Estimates for ideal, clean interfaces

Within surrogate r2SCAN+rVV10, LaNi2(111) (Fd-3m)/Pd5B2(201) (C2/c) is found to have a separation work of 3.14 J m-2.

F-43m BAs(110) on Fm-3m KI(100) was studied in surrogate r2SCAN+rVV10, where its separation work equals 0.28 J m-2.

Pnma PtSi(100) on P4/nmm BiOI(001) was studied in surrogate r2SCAN+rVV10 (remark: this method failed a lab check: work of separation), where its separation work equals 0.34 J m-2.

I4/mmm TiGa3(001) on R-3m CaCN2(01-12) was studied in surrogate r2SCAN+rVV10 (remark: this method failed a lab check: work of separation), where its separation work equals 1.02 J m-2.